Learned estimates of DFT results for materials that may not exist (not first-principles results):

compound & symmetry & functional & orientation-averaged linear expansion coefficient α(300 K) [10⁻⁶/K] \\
\hline
Al$_{2}$GeTe & P$\bar{4}$m2, #115 & ML-r2SCAN & 5.7 \\